At the ML-r2SCAN level, Ir5Ta9O30 (C2) shows an E_f of -2.40 eV/atom. According to ML-r2SCAN, the (001) facet of rubidium ferrate (Rb2FeO4) (Pnma) has a surface energy per unit area of 0.25 J/m2. At the ML-r2SCAN level, Be dissolved in Al at 750 K shows an intergranular segregation free energy of -0.37 eV. According to ML-r2SCAN+U, the Ti–Fe antisite pair in Sr3FeTiO6 (P1) (charge: 0) has a formation energy of a close antisite pair of 0.56 eV.